formula; symmetry; system; theory; formation energy of a close antisite pair [eV]
orthorhombic lanthanum aluminate; Pnma, orthorhombic; La_Al + Al_La antisite pair, charge: 0; ML-DFT (r2SCAN); 7.99
orthorhombic Al3Co2MgPt6; Pnma, orthorhombic; Al_Pt + Pt_Al antisite pair, charge: 0; ML-DFT (r2SCAN); 1.33
monoclinic C26H20N2; C2, monoclinic; H_C + C_H antisite pair, charge: 0; ML-DFT (r2SCAN); 0.76
orthorhombic GaYZr; Pnma, orthorhombic; Zr_Ga + Ga_Zr antisite pair, charge: 0; ML-DFT (r2SCAN); 1.90